A fitted model's guesses for possibly hypothetical materials (not simulated directly).

In2Pt2O7 (C2/m) was studied in ML-r2SCANh, where its electronic permittivity equals 5.24.
Within ML-r2SCAN+rVV10, a V_S× center in orthorhombic MnCuAsS₄ (#74) (under sulfur-rich conditions) is found to have a formation energy of 0.80 eV.